Machine-learning estimates, not calculations

Calculations on a film of I4/mmm SnF$_{4}$(001) on R$\bar{3}$m CuGaO$_{2}$(01$\bar{1}$2) with ML-r²SCAN+rVV10 yield a work of separation W$_{sep}$ of 0.47 J/m2.